Rough figures, taken from calculations and perturbed at random.

Turning to a complex of a substitutional As impurity at the Ge site and a substitutional Si impurity at the Ge site in rutile germanium(IV) oxide (P4₂/mnm, #136), the approximate r2SCAN lowest energy found at a separation of 4.41 Å relative to the nearest-neighbor pair (charge state +1) amounts to about 0.0 eV.
Question: For F on O's site next to Si on Zn's site in wurtzite ZnO (P63mc), what is the lowest energy found at a separation of 3.79 Å relative to the nearest-neighbor pair (charge state +3) in approximate r2SCAN? Answer: -0.7 eV.
With approximate r2SCAN, the lowest energy found at a separation of 5.68 Å relative to the nearest-neighbor pair (charge state 0) for a complex of a Si substitutional and a Si substitutional in germanium (Ge) is -0.1 eV.
Density functional theory with approximate r2SCAN puts the lowest energy found at a separation of 3.89 Å relative to the nearest-neighbor pair (charge state 0) for a complex of a substitutional C impurity at the Si site and a substitutional Hf impurity at the Si site in beta-trisilicon tetranitride (P6₃/m, #176) at about 1.11 eV.
As for C on As's site next to N on As's site in zinc-blende GaAs (F-43m), the lowest energy found at a separation of 5.67 Å relative to the nearest-neighbor pair (charge state -1) with approximate r2SCAN comes out at -0.04 eV.
Using approximate r2SCAN, we find that the lowest energy found at a separation of 5.08 Å relative to the nearest-neighbor pair (charge state +2) for a complex of a substitutional Hf impurity at the In site and a substitutional Hf impurity at the In site in cubic diindium trioxide is about 0.20 eV.
For the lowest energy found at a separation of 4.09 Å relative to the nearest-neighbor pair (charge state -3) for a complex of a substitutional Al impurity at the Hf site and a substitutional C impurity at the O site in ordered Hf₀.₅Zr₀.₅O₂ (Pc, #7, an ordered alloy), the approximate r2SCAN value is -0.03 eV.
Approximate r2SCAN puts the lowest energy found at a separation of 4.34 Å relative to the nearest-neighbor pair (charge state +3) for a complex of a substitutional Si impurity at the Al site and an O vacancy defect in rhombohedral perovskite lanthanum aluminium oxide at about 0.10 eV.
Next is a complex of a Si substitutional and a Si substitutional in cubic diamond (carbon), where approximate r2SCAN puts the lowest energy found at a separation of 3.56 Å relative to the nearest-neighbor pair (charge state 0) at -2.89 eV.
Checked the approximate r2SCAN lowest energy found at a separation of 4.35 Å relative to the nearest-neighbor pair (charge state +1) for a complex of a substitutional N impurity at the C site and Si on the C site in 4H-carborundum and got -0.1 eV.
